# Surrogate-model predictions

triclinic C₇H₅KO₅S (space group No. 2) by ML-r2SCAN+rVV10 shifted to the HSE06 gap => birefringence at a wavelength of 589 nm 0.37
monoclinic barium holmium ruthenium oxide Ba₂HoRuO₆ (space group No. 14) by ML-r2SCAN shifted to the HSE06 gap => birefringence at a wavelength of 589 nm 0.032
rhombohedral barium cerium rhodium sulfide Ba₃CeRhS₆ (space group No. 167) by ML-r2SCAN+rVV10 shifted to the HSE06 gap => birefringence at a wavelength of 589 nm 0.46
triclinic C₂₆H₃₆VN₂O₁₄ (space group No. 2) by ML-r2SCAN+rVV10 shifted to the HSE06 gap => birefringence at a wavelength of 589 nm 0.28
Tb4Ge3O12 (space group P21/c) by ML-r2SCAN shifted to the HSE06 gap => birefringence at a wavelength of 589 nm 0.0236
orthorhombic calcium molybdenum tungsten oxide Ca₂Mo₂WO₁₁ (space group No. 58) by ML-r2SCAN shifted to the HSE06 gap => birefringence at a wavelength of 589 nm 0.037
trigonal lithium nitrate (LiNO₃) (space group No. 144) by ML-r2SCAN shifted to the HSE06 gap => birefringence at a wavelength of 589 nm 0.204
orthorhombic Ba1 In2 Se2 Te2 (space group No. 66) by ML-r2SCAN+rVV10 shifted to the HSE06 gap => birefringence at a wavelength of 589 nm 0.49
monoclinic potassium tin telluride KSn₂Te₄ (space group No. 8) by ML-r2SCAN+rVV10 shifted to the HSE06 gap => birefringence at a wavelength of 589 nm 0.71
CsHf3O(PO4)(P2O7)2 (space group Cm) by ML-r2SCAN shifted to the HSE06 gap => birefringence at a wavelength of 589 nm 0.0215
monoclinic magnesium manganese sulfide Mg₄MnS₅ (space group No. 12) by ML-r2SCAN shifted to the HSE06 gap => birefringence at a wavelength of 589 nm 0.0044
tetragonal B3 Bi5 Br6 O9 (space group No. 99) by ML-r2SCAN+rVV10 shifted to the HSE06 gap => birefringence at a wavelength of 589 nm 0.125